Surrogate-model predictions

{"compound": "ferroelectric orthorhombic hafnia", "system": "complex of a C-on-O substitution and an As-on-Hf substitution", "method": "surrogate hybrid DFT (HSE06)", "binding energy of the complex ((As_Hf–C_O)[7+] from As_Hf[+] + C_O[6+], isolated defects minus complex) [eV]": -0.59}
{"compound": "3C-silicon carbide", "system": "complex of a Ga-on-C substitution and a Br-on-Si substitution", "method": "surrogate hybrid DFT (HSE06)", "binding energy of the complex ((Br_Si–Ga_C)[2+] from Br_Si[2+] + Ga_C[0], isolated defects minus complex) [eV]": 2.39}
{"compound": "ordered Hf0.5Zr0.5O2", "space_group": "Pc, #7", "system": "complex of a Se-on-O substitution and a P-on-Zr substitution, an ordered alloy", "method": "estimated hybrid DFT (HSE06)", "binding energy of the complex ((P_Zr–Se_O)[-] from P_Zr[-] + Se_O[0], isolated defects minus complex) [eV]": 1.31}
{"compound": "wurtzite GaN", "space_group": "P63mc", "system": "interstitial Be next to interstitial Be", "method": "surrogate hybrid DFT (HSE06)", "binding energy of the complex ((Be_i–Be_i)[4+] from Be_i[2+] + Be_i[2+], isolated defects minus complex) [eV]": -1.53}